Machine-learning estimates, not calculations

| crystal | space group | case | functional | result |
|---|---|---|---|---|
| α-quartz SiO2 | - | single Nb atom replacing Si with C occupying one O site as its nearest neighbour | ML-estimated HSE06 | complex binding energy, C_O(0) + Nb_Si(0) → C_O–Nb_Si(0) 2.28 eV |
| monoclinic ZrO2 | P21/c | Ag on Zr's site next to Nb on Zr's site | ML-HSE06 | binding energy at E_F = the host's own trapped hole's level 0.02 eV |
| Si-I | - | complex of an Ag atom occupying a Si site and a C interstitial | ML-estimated HSE06 | fixed-charge binding energy (q = +1) 1.38 eV |
| polar orthorhombic HfO2 | - | La_Hf-Mo_Hf pair | ML-estimated HSE06 | binding energy (attraction positive) for La_Hf(0) + Mo_Hf(+2) → La_Hf–Mo_Hf(+2) 0.24 eV |
| diamond-cubic Ge | Fd-3m | Pd_Ge-S_Ge pair | estimated HSE06 | binding energy in the neutral charge state 1.6 eV |
| zinc-blende InP | - | Cu_i-Mn_i complex | ML-predicted HSE06 | complex binding energy with E_F at the conduction band's bottom 0.28 eV |
| rutile SnO2 | P42/mnm | single Zn atom replacing Sn in the first coordination shell of one Mg atom in place of a host Sn atom | ML-predicted HSE06 | complex binding energy for total charge +1 1.31 eV |
| wurtzite GaN | - | nearest-neighbour pair of O on the N sublattice and one Sr atom in place of a host Ga atom | ML-HSE06 | neutral-state association energy 3.82 eV |
| rutile TiO2 | P42/mnm | In at a Ti site next to Si at a Ti site | ML-predicted HSE06 | pair binding energy at total charge 0 0.21 eV |
| rock-salt MgO | - | single Ti atom replacing Mg immediately neighbouring one Zn atom in place of a host Mg atom | ML-estimated HSE06 | pair binding energy (Ti_Mg(0) + Zn_Mg(0) → Ti_Mg–Zn_Mg(0)) 0.14 eV |
| zinc-blende GaP | - | Ag_Ga-Zn_Ga complex | surrogate HSE06 | binding energy (positive if they attract) (Ag_Ga(0) + Zn_Ga(-1) → Ag_Ga–Zn_Ga(-1)) 0.13 eV |
| orthorhombic Si2N2O | - | Sb in place of one Si atom paired with Si in place of one O atom | ML-HSE06 | charge-conserving binding energy for Sb_Si(+1) + Si_O(+2) → Sb_Si–Si_O(+3) 0.8 eV |